Surrogate-model predictions for real and hypothetical materials (not simulated directly):

Compound & Symmetry & Theory & Refractive index \\
\hline
Li7IrO6 & R3 & ML-HSE06, of the electrons alone, at long wavelengths & 2.04 \\
Ni$_3$O$_8$P$_2$ & P$\bar{1}$, No. 2 & ML-r2SCAN+U and HSE06 & 1.78 \\
S$_{18}$Ta$_3$Tb$_2$V$_3$ & P2/c, No. 13 & ML-r2SCAN+U, of the electrons alone, at long wavelengths & 2.93 \\
Ca$_2$Li$_4$S$_5$Se & P2$_1$/c, No. 14 & ML-r2SCANh, of the electrons alone, at long wavelengths & 2.17 \\
Cl$_4$Cs$_2$F$_2$Pd & I4/mmm, No. 139 & ML-r2SCAN and r2SCAN+rVV10 & 1.79 \\
BrAlO(MoO3)2 & Cmcm & ML-HSE06 & 1.95 \\
O$_{24}$Sc$_3$Y$_{13}$ & P1, No. 1 & ML-HSE06 & 1.90 \\
AuInS$_3$Sn & Cmcm, No. 63 & ML-HSE06 & 3.08 \\
Ba$_2$P$_3$Pa & C2/m, No. 12 & ML-r2SCAN and r2SCAN+rVV10 & 3.36 \\
DyZrScO5 & P-3m1 & ML-HSE06 & 1.98 \\
Ba$_6$La$_2$Mo$_3$O$_{18}$ & R$\bar{3}$m, No. 166 & ML-HSE06 & 2.06 \\
RbCrCl3 & C2/c & ML-r2SCAN+U+rVV10 and HSE06 & 1.70 \\
Cs2AgTaS4 & Fddd & ML-r2SCANh, of the electrons alone, at long wavelengths & 1.91 \\
CoAl2Se4 & I-4 & ML-HSE06 & 2.38 \\
AlO$_5$PRa & P3$_1$21, No. 152 & ML-HSE06 & 1.612 \\
AsBaCoSr & Cc, No. 9 & ML-r2SCAN and r2SCAN+rVV10 & 3.36 \\
MgO$_{22}$P$_3$V$_6$ & P4/n, No. 85 & ML-HSE06 & 1.99 \\
Br$_2$I$_5$Li$_4$Tm & R$\bar{3}$, No. 148 & ML-r2SCAN, of the electrons alone, at long wavelengths & 1.87 \\
Ce$_{10}$NbO$_{32}$Zr$_5$ & I4$_1$md, No. 109 & ML-HSE06 & 2.35 \\
LiNa$_2$P$_3$ & C2/m, No. 12 & ML-r2SCAN & 2.65 \\
C12H14O5S & P-1 & ML-r2SCAN and r2SCAN+rVV10 & 1.657 \\
Sr2YF7 & C2/c & ML-r2SCAN0, of the electrons alone, at long wavelengths & 1.490 \\
O$_3$SrTe & P2$_1$/m, No. 11 & ML-HSE06 & 1.89 \\
CdN$_2$Si & I$\bar{4}$2d, No. 122 & ML-HSE06 & 2.26 \\